Properties predicted by machine learning for real and hypothetical materials (not first-principles results):

CsMn2HTe2 (Pmmn) by ML-r2SCAN+rVV10 => modulus of elasticity in shear 11.3 GPa
Ta9TiZn13 (Pmmm) by ML-GGA-PBEsol => modulus of elasticity in shear 76 GPa
Ba3Ca7Ga4 (C2/m) by ML-GGA-PBEsol => modulus of elasticity in shear 11.5 GPa
RaPd6Ga4 (P-6m2) by ML-r²SCAN => modulus of elasticity in shear 38.7 GPa
CuGeSiO5 (Pnnm) by ML-r²SCAN => modulus of elasticity in shear 39.5 GPa
MnCuSi2C4N9 (P-6m2) by ML-r²SCAN => modulus of elasticity in shear 19.6 GPa
SnBaN2 (P3m1) by ML-r2SCAN+rVV10 => modulus of elasticity in shear 32.3 GPa
Na4UO5 (I4/m) by ML-r2SCAN+rVV10 => modulus of elasticity in shear 43.7 GPa
Sc3PdPt2ZnIn2 (Cmmm) by ML-r²SCAN => modulus of elasticity in shear 40.1 GPa
Ti2S3O8 (P63mc) by ML-r2SCAN+U => modulus of elasticity in shear 25.6 GPa
Sc2ZrNi4Ge4 (Immm) by ML-r²SCAN => modulus of elasticity in shear 88 GPa
Zr2Ni2Pd (P4/mbm) by ML-r²SCAN => modulus of elasticity in shear 60 GPa
CoMnIn2O6 (Pm) by ML-r2SCAN+U => modulus of elasticity in shear 74 GPa
Ca4Ni3Sn(P2O7)4 (P1) by ML-r2SCAN+U => modulus of elasticity in shear 42.8 GPa
Sn2SbSe (Pmmn) by ML-r²SCAN => modulus of elasticity in shear 24.9 GPa
RbNi2CoF8 (Cmmm) by ML-r2SCAN+U => modulus of elasticity in shear 31.9 GPa